Surrogate-model predictions

At the estimated r²SCAN+rVV10 level, Fd-3m Si(111) on Fm-3m SnTe(100) shows an interfacial work of separation of 1.72 J/m^2.

At the estimated r²SCAN+rVV10 level, F-43m GaP(111)A on Fm-3m PbSe(111) shows an interfacial work of separation of 0.67 J/m^2.

According to estimated r²SCAN+rVV10, Pnma TiSi(110) on P-3m1 Zr5Te6(11-20) has an interfacial work of separation of 1.74 J/m^2.

At the estimated r²SCAN+rVV10 level, Zn (0001) bonded to PbO (001) (remark: this method failed a lab check: a work of adhesion's change between two substrates) shows an interfacial work of separation of 0.35 J/m^2.

According to estimated r²SCAN+rVV10, rhombohedral RbSmS2 (10-14) grown on tetragonal InGaSb2 (100) [zincblende (110)] has an interfacial work of separation of 0.48 J/m^2.

According to estimated r²SCAN+rVV10, orthorhombic Mo2C (010) grown on orthorhombic BiGaO3 (010) (remark: this method failed a lab check: work of separation) has an interfacial work of separation of 1.8 J/m^2.

At the estimated r²SCAN+rVV10 level, cubic ScSb (100) grown on tetragonal BaS3 (100) (remark: this method failed a lab check: work of separation) shows an interfacial work of separation of 0.7 J/m^2.

At the estimated r²SCAN+rVV10 level, monoclinic MgWO4 (010) grown on cubic Li2Te (110) shows an interfacial work of separation of 0.4 J/m^2.

At the estimated r²SCAN+rVV10 level, hexagonal LiPd (10-11) grown on cubic MgCu2 (110) shows an interfacial work of separation of 2.47 J/m^2.

At the estimated r²SCAN+rVV10 level, rhombohedral HgIn (01-12) grown on tetragonal TiGa3 (112) shows an interfacial work of separation of 1.44 J/m^2.

At the estimated r²SCAN+rVV10 level, cubic Fe4N (111) grown on monoclinic Te2O5 (10-1) (remark: this method failed a lab check: work of separation) shows an interfacial work of separation of 4.04 J/m^2.

According to estimated r²SCAN+rVV10, cubic Pd (110) grown on tetragonal GeO2 (110) (remark: this method failed a lab check: work of separation) has an interfacial work of separation of 1.38 J/m^2.

According to estimated r²SCAN+rVV10, rhombohedral PtCoO2 (0001) grown on cubic SrHg (100) has an interfacial work of separation of 4.6 J/m^2.

According to estimated r²SCAN+rVV10, hexagonal VB2 (10-11) grown on rhombohedral Ti5Al2C3 (0001) has an interfacial work of separation of 4.7 J/m^2.

At the estimated r²SCAN+rVV10 level, cubic LaRh2 (110) grown on cubic AlSb (110) (remark: this method failed a lab check: work of separation) shows an interfacial work of separation of 2.17 J/m^2.

At the estimated r²SCAN+rVV10 level, cubic Cu (111) grown on hexagonal LaCu2 (10-11) shows an interfacial work of separation of 2.64 J/m^2.

At the estimated r²SCAN+rVV10 level, cubic TbHg (111) grown on rhombohedral MgAl2Se4 (0001) (remark: this method failed a lab check: work of separation) shows an interfacial work of separation of 0.95 J/m^2.

At the estimated r²SCAN+rVV10 level, hexagonal HfB2 (0001) grown on cubic Cu (111) shows an interfacial work of separation of 4.56 J/m^2.

According to estimated r²SCAN+rVV10, P63mc Ru7B3(0001) on P-3m1 ZrSe2(0001) (remark: this method failed a lab check: work of separation) has an interfacial work of separation of 1.91 J/m^2.

According to estimated r²SCAN+rVV10, tetragonal TaP (001) grown on cubic PtAs2 (110) (remark: this method failed a lab check: work of separation) has an interfacial work of separation of 3.7 J/m^2.

At the estimated r²SCAN+rVV10 level, cubic TiRu (100) grown on cubic ZrMo2 (110) shows an interfacial work of separation of 5.24 J/m^2.

At the estimated r²SCAN+rVV10 level, cubic Ac (111) grown on TiO2 (101) [I4_1/amd] (remark: this method failed a lab check: work of separation) shows an interfacial work of separation of 2.14 J/m^2.

At the estimated r²SCAN+rVV10 level, cubic RuAl (110) grown on orthorhombic Pt2Ge3 (100) shows an interfacial work of separation of 3.24 J/m^2.

At the estimated r²SCAN+rVV10 level, P4/nmm WO3(001) on Fd-3m La2Sn2O7(100) shows an interfacial work of separation of 1.19 J/m^2.

At the estimated r²SCAN+rVV10 level, P63/mmc GaSe(0001) on Immm CsO(010) shows an interfacial work of separation of 0.31 J/m^2.

At the estimated r²SCAN+rVV10 level, hexagonal TaB2 (10-12) grown on tetragonal NbP (101) shows an interfacial work of separation of 3.2 J/m^2.

At the estimated r²SCAN+rVV10 level, Cmcm InI(010) on P2/c ScNbO4(11-1) shows an interfacial work of separation of 0.41 J/m^2.

According to estimated r²SCAN+rVV10, orthorhombic RbO (001) grown on rhombohedral Al2O3 (0001) has an interfacial work of separation of 1.06 J/m^2.

According to estimated r²SCAN+rVV10, R-3c LaCuO3(01-12) on I4/mmm ZrH2(101) has an interfacial work of separation of 6.18 J/m^2.

According to estimated r²SCAN+rVV10, trigonal PtTe2 (0001) grown on orthorhombic BaCO3 (100) (remark: this method failed a lab check: work of separation) has an interfacial work of separation of 0.29 J/m^2.

According to estimated r²SCAN+rVV10, hexagonal BaAg5 (0001) grown on rhombohedral Ga2O3 (0001) (remark: this method failed a lab check: work of separation) has an interfacial work of separation of 1.73 J/m^2.

At the estimated r²SCAN+rVV10 level, hexagonal Ti5Si3 (0001) grown on hexagonal Hf (0001) shows an interfacial work of separation of 3.77 J/m^2.